Estimated by a model fitted to DFT

* Pd$_{16}$S$_7$(110)/CuAl(11$\bar{2}$) stack: estimated r2SCAN+rVV10 work of interfacial separation 3.28 J/m2
* C2/m Nb2Se(001) on Fm-3m Co(111): estimated r2SCAN+rVV10 work of interfacial separation 2.21 J/m2
* Ir$_2$Si(010)/HfO$_2$(010) [Pbca] stack: estimated r2SCAN+rVV10 (remark: this method failed a lab check: work of separation) work of interfacial separation 1.87 J/m2
* Cu(100)/Hf$_3$Te$_2$(001) stack: estimated r2SCAN+rVV10 work of interfacial separation 1.06 J/m2
* Fddd InOF(101) on C2/m AlNbO4(110): estimated r2SCAN+rVV10 work of interfacial separation 1.16 J/m2
* TaN(10$\bar{1}$0) [P$\bar{6}$m2]/MgPSe$_3$(0001) stack: estimated r2SCAN+rVV10 (remark: this method failed a lab check: work of separation) work of interfacial separation 0.3 J/m2
* monoclinic MoO$_2$(10$\bar{1}$)/Mg$_2$GeO$_4$(111) stack: estimated r2SCAN+rVV10 (remark: this method failed a lab check: work of separation) work of interfacial separation 3.39 J/m2
* Cd$_2$GeAs$_4$(001)/CaWO$_4$(001) stack: estimated r2SCAN+rVV10 work of interfacial separation 0.46 J/m2
* cubic TaN(100)/MoGe$_2$(100) stack: estimated r2SCAN+rVV10 work of interfacial separation 2.16 J/m2
* V(110)/MgF$_2$(100) stack: estimated r2SCAN+rVV10 (remark: this method failed a lab check: work of separation) work of interfacial separation 0.82 J/m2
* PdSi(011)/cubic GeTe(100) stack: estimated r2SCAN+rVV10 (remark: this method failed a lab check: work of separation) work of interfacial separation 1.14 J/m2
* Pm-3m TiRe(111) on Fd-3m Si(100): estimated r2SCAN+rVV10 (remark: this method failed a lab check: work of separation) work of interfacial separation 5.26 J/m2
* WSe$_2$(0001)/Ca$_2$PI(0001) stack: estimated r2SCAN+rVV10 work of interfacial separation 0.17 J/m2
* Cu$_2$CdGeTe$_4$(001)/ZnSe$_2$(100) stack: estimated r2SCAN+rVV10 work of interfacial separation 0.5 J/m2
* Pd(111)/TiIr$_3$(111) stack: estimated r2SCAN+rVV10 work of interfacial separation 4.94 J/m2
* Cu(001) on top of BaWO$_4$(101) (scheelite structure): estimated r2SCAN+rVV10 (remark: this method failed a lab check: a work of adhesion's change between two substrates) work of separation (WoS) 0.57 J/m2
* CuAu(101) on top of Sr-ended SrVO$_3$(001) (cubic perovskite structure): estimated r2SCAN+rVV10 (remark: this method has passed no lab check, and failed one on pairs that react) work of separation (WoS) 1.16 J/m2
* Im-3m W(110) on P-6m2 WC(11-20): estimated r2SCAN+rVV10 work of interfacial separation 5.51 J/m2
* Pnma IrGe(011) on P63/mmc Ti(10-11): estimated r2SCAN+rVV10 work of interfacial separation 4.5 J/m2
* Fm-3m Ag(111) on P63/mmc Ta3AlC2(0001): estimated r2SCAN+rVV10 work of interfacial separation 3.19 J/m2
* Ce(111) on top of W-ended WC(0001) (tungsten carbide structure): estimated r2SCAN+rVV10 (remark: this method has passed no lab check, and failed one on pairs that react) work of separation (WoS) 3.58 J/m2
* AlN(0001)A/CrCl$_3$(0001) stack: estimated r2SCAN+rVV10 work of interfacial separation 0.35 J/m2
* NbO(100)/BiPO$_4$(10$\bar{1}$0) stack: estimated r2SCAN+rVV10 (remark: this method failed a lab check: work of separation) work of interfacial separation 2.05 J/m2
* F-43m ZnTe(110) on Pnma LaLuO3(001): estimated r2SCAN+rVV10 work of interfacial separation 1.18 J/m2